# Predictions of a model fitted to DFT

α2-Ti$_{3}$Al(0001) on rhombohedral CaCN$_{2}$(01-12)
functional: ML-r2SCAN+rVV10 with HSE06 band edges
remark: this method failed a lab check
n-type SBH: 1.5 eV

face-centered cubic Ag(111) on BaHg$_{2}$Sb$_{2}$(0001) [P-3m1]
functional: ML-r2SCAN+rVV10 with HSE06 band edges
remark: this method failed a lab check
n-type SBH: -0.2 eV

Cmcm TiSi2(010) on P-4m2 AlInP2(001) [zincblende (100)]
functional: ML-r2SCAN+rVV10 with HSE06 band edges
remark: this method failed a lab check
n-type SBH: 1.1 eV

tetragonal MoSi$_{2}$(001) on β-SiB$_{3}$(010)
functional: ML-r2SCAN+rVV10 with HSE06 band edges
remark: this method failed a lab check
n-type SBH: 0.8 eV

orthorhombic Mo$_{2}$C(111) on tetragonal AlGaAs$_{2}$(100) [zincblende (110)]
functional: ML-r2SCAN+rVV10 with HSE06 band edges
remark: this method failed a lab check
n-type SBH: 0.9 eV

Pnma PtGe(011) on Fm-3m MgSe(100)
functional: ML-r2SCAN+rVV10 with HSE06 band edges
remark: this method failed a lab check
n-type SBH: 1.0 eV

hcp Er(0001) on hexagonal AlN(11-20), coincidence cell 4
functional: ML-r2SCAN+rVV10 with HSE06 band edges
remark: this method failed a lab check; 4f levels left out
n-type SBH: 2.4 eV

I41md TaP(001) on P63/mmc InSe(0001)
functional: ML-r2SCAN+rVV10 with HSE06 band edges
remark: this method failed a lab check
n-type SBH: 0.6 eV

cubic Ni$_{3}$Ge(110) on rock-salt KH(110)
functional: ML-r2SCAN+rVV10 with HSE06 band edges
remark: this method failed a lab check
n-type SBH: 1.1 eV

hexagonal ScB$_{2}$(10-11) on hexagonal SrCuAs(10-12)
functional: ML-r2SCAN+rVV10 with HSE06 band edges
remark: this method failed a lab check
n-type SBH: 0.4 eV

cubic TiC(100) on rhombohedral MoS$_{2}$(0001)
functional: ML-r2SCAN+rVV10 with HSE06 band edges
remark: this method failed a lab check
n-type SBH: 0.4 eV

hexagonal Pt$_{2}$Si$_{3}$(0001) on orthorhombic Sr$_{2}$Sn(100)
functional: ML-r2SCAN+rVV10 with HSE06 band edges
remark: this method failed a lab check
n-type SBH: 0.3 eV

hexagonal Mg(0001) on trigonal BaMg$_{2}$Bi$_{2}$(0001)
functional: ML-r2SCAN+rVV10 with HSE06 band edges
remark: this method failed a lab check
n-type SBH: 0.4 eV

hexagonal Hf$_{2}$S(0001) on cubic BaSnO$_{3}$(100)
functional: ML-r2SCAN+rVV10 with HSE06 band edges
remark: this method failed a lab check
n-type SBH: -0.9 eV

Fm-3m NbN(100) on Fd-3m ZnGa2O4(110)
functional: ML-r2SCAN+rVV10 with HSE06 band edges
remark: this method failed a lab check
n-type SBH: 0.6 eV

orthorhombic Ni$_{2}$Ge(001) on rhombohedral B$_{6}$As(0001)
functional: ML-r2SCAN+rVV10 with HSE06 band edges
remark: this method failed a lab check
n-type SBH: 1.6 eV

tetragonal TaP(103) on tetragonal PbTiO$_{3}$(100)
functional: ML-r2SCAN+rVV10 with HSE06 band edges
remark: this method failed a lab check
n-type SBH: 0.7 eV

P21/m Pt6Si5(001) on R-3m SrNiF6(11-20)
functional: ML-r2SCAN+rVV10 with HSE06 band edges
remark: this method failed a lab check
n-type SBH: 0.5 eV

rhombohedral Bi(01-12) on cubic CaO(100), coincidence cell 2
functional: ML-r2SCAN+rVV10 with HSE06 band edges
remark: this method failed a lab check
n-type SBH: 3.5 eV

P6322 Ni3N(11-21) on P-421m BaS3(001)
functional: ML-r2SCAN+rVV10 with HSE06 band edges
remark: this method failed a lab check
n-type SBH: 0.9 eV

CsCl-type PrCd(110) on cubic InAs(110)
functional: ML-r2SCAN+rVV10 with HSE06 band edges
remark: this method failed a lab check; 4f levels left out
n-type SBH: -0.5 eV

Fm-3m TaC(100) on Pnma Sb2Se3(100)
functional: ML-r2SCAN+rVV10 with HSE06 band edges
remark: this method failed a lab check
n-type SBH: 0.1 eV

tetragonal HfH$_{2}$(101) on orthorhombic Sr$_{2}$Ge(001)
functional: ML-r2SCAN+rVV10 with HSE06 band edges
remark: this method failed a lab check
n-type SBH: 0.4 eV

antifluorite Rh$_{2}$P(100) on trigonal MgAl$_{2}$C$_{2}$(10-11), coincidence cell 3
functional: ML-r2SCAN+rVV10 with HSE06 band edges
remark: this method failed a lab check
n-type SBH: 1.6 eV